Machine-learning estimates, not calculations

Compound  Method  Remark  Ideal work of separation [J m⁻²]
TaSe<sub>3</sub> (10-1) (P2<sub>1</sub>/m)/ZnTe (110) (F-43m) stack  ML-predicted r²SCAN+rVV10  this method failed a lab check: work of separation  0.18
CuAl (001) (C2/m)/Bi<sub>2</sub>Te<sub>2</sub>Se (0001) (R-3m) stack  ML-predicted r²SCAN+rVV10  this method failed a lab check: work of separation  0.91
YSi<sub>2</sub> (10-10) (P6/mmm)/Pt (110) (Fm-3m) stack  ML-predicted r²SCAN+rVV10  -  4.71
Pd<sub>3</sub>Sn (111) (Pm-3m)/PrSF (001) (P4/nmm) stack  ML-predicted r²SCAN+rVV10  this method failed a lab check: work of separation  1.08
P63/mmc Hf3Al3C5(0001) on Cmcm Pd3Te2(021)  ML-predicted r²SCAN+rVV10  -  2.82
TaN (11-20) (P-6m2)/TiAl (001) (P4/mmm) stack  ML-predicted r²SCAN+rVV10  -  4.87
LaZn (100) (Pm-3m)/Ti<sub>2</sub>O (0001) (P-3m1) stack  ML-predicted r²SCAN+rVV10  -  3.14
Al (111) (Fm-3m)/C (100) (Fd-3m) stack  ML-predicted r²SCAN+rVV10  this method failed a lab check: work of separation  3.22
Fm-3m Ni(100) on I-42m Zr3GeO8(001)  ML-predicted r²SCAN+rVV10  this method failed a lab check: work of separation  2.01
I4/mcm Cr5B3(101) on I4/mcm W2B(001)  ML-predicted r²SCAN+rVV10  -  6.7
Ti<sub>3</sub>AlC (100) (Pm-3m)/GaSb (110) (F-43m) stack  ML-predicted r²SCAN+rVV10  this method failed a lab check: work of separation  1.82
GaAs (100) (F-43m)/SrHfO<sub>3</sub> (101) (Pnma) stack  ML-predicted r²SCAN+rVV10  -  1.26
Nb<sub>3</sub>Te (111) (Pm-3n)/LiPd (0001) (P-6m2) stack  ML-predicted r²SCAN+rVV10  -  3.56
Ta<sub>2</sub>N (11-2-1) (P-31m)/TaN (11-20) (P-62m) stack  ML-predicted r²SCAN+rVV10  -  4.05
LaS (100) (Fm-3m)/LaOF (001) (P4/nmm) stack  ML-predicted r²SCAN+rVV10  this method failed a lab check: work of separation  1.49
Ni<sub>2</sub>Ge (001) (Pnma)/Cu<sub>2</sub>CdSnTe<sub>4</sub> (001) (I-42m) stack  ML-predicted r²SCAN+rVV10  this method failed a lab check: work of separation  1.72
CuZn (110) deposited on Bi<sub>2</sub>O<sub>3</sub> (−101)  ML-predicted r²SCAN+rVV10  this method failed a lab check: a work of adhesion's change between two substrates  0.82
Tl(0001) on CaO(110) (rock salt structure)  ML-predicted r²SCAN+rVV10  this method failed a lab check: a work of adhesion's change between two substrates  0.9
FeCo (110) (Pm-3m)/Mg<sub>3</sub>Sb<sub>2</sub> (01-11) (P-3m1) stack  ML-predicted r²SCAN+rVV10  this method failed a lab check: work of separation  1.77
NbB<sub>2</sub> (0001) (P6/mmm)/Bi<sub>2</sub>GeO<sub>5</sub> (100) (Cmc2<sub>1</sub>) stack  ML-predicted r²SCAN+rVV10  this method failed a lab check: work of separation  3.75
CoF<sub>2</sub> (101) (P4<sub>2</sub>/mnm)/Te (10-10) (P3<sub>1</sub>21) stack  ML-predicted r²SCAN+rVV10  -  0.31
I4/mmm In(101) on P63/mmc CuAlO2(11-20)  ML-predicted r²SCAN+rVV10  this method failed a lab check: work of separation  0.71
MnIr (110) (P4/mmm)/RbErS<sub>2</sub> (0001) (R-3m) stack  ML-predicted r²SCAN+rVV10  this method failed a lab check: work of separation  0.37
Cu (110) (Fm-3m)/MgCu<sub>2</sub> (100) (Fd-3m) stack  ML-predicted r²SCAN+rVV10  -  2.93
RbYS<sub>2</sub> (0001) (R-3m)/SmSI (0001) (R-3m) stack  ML-predicted r²SCAN+rVV10  -  0.26
GeSb<sub>2</sub>Te<sub>4</sub> (0001) (R-3m)/KPrS<sub>2</sub> (0001) (R-3m) stack  ML-predicted r²SCAN+rVV10  -  0.3
Al(111) on Mo2N(100) (anti-anatase structure)  ML-predicted r²SCAN+rVV10  this method has passed no lab check, and failed one on pairs that react  2.84
Fm-3m BaTe(100) on P-3m1 Nd2O2S(0001)  ML-predicted r²SCAN+rVV10  -  0.45
LaPb<sub>3</sub> (111) (Pm-3m)/AgBr (111) (Fm-3m) stack  ML-predicted r²SCAN+rVV10  this method failed a lab check: work of separation  0.9
LaPd<sub>3</sub> (111) (Pm-3m)/ZnSe (110) (F-43m) stack  ML-predicted r²SCAN+rVV10  this method failed a lab check: work of separation  1.12
Co<sub>2</sub>MnGa (100) (Fm-3m)/Ca<sub>2</sub>AsI (10-14) (R-3m) stack  ML-predicted r²SCAN+rVV10  this method failed a lab check: work of separation  1.5
Ni (001) deposited on Nb<sub>2</sub>O<sub>5</sub> (111)  ML-predicted r²SCAN+rVV10  this method failed a lab check: a work of adhesion's change between two substrates  1.71